Estimates, from a fitted model

Columns: ML-estimated Debye characteristic temperature [K]; ML-estimated elastic modulus [gigapascals]; ML-estimated volume per atom [Å^3]
K4Ba2Sn2Sb2Se11 is 166 31 31
Yb3Ni6Sn5 is 235 90 18.3
Na0.04K0.96Bi2 is 122 25 36
Ti2AlC0.33N0.67 is 721 290 13.2
EuCuAsO is 254 90 17.2
PtIn is 234 140 19.3
Pt3.68SiPd0.32 is 249 200 14.8
VSn is 344 160 18.7
TmCu0.98Ag0.02As2 is 242 100 18.2
Bi2Pd0.96Ni0.04 is 147 51 25
YZnCMo (P4/nmm) is 394 180 16.1
Na0.6Cu0.1Co0.9O2 is 379 80 11.2
PbF is 151 39 19.8
VRhGe3 is 369 190 15.4
TbSbS is 263 100 24
KCoP is 274 51 23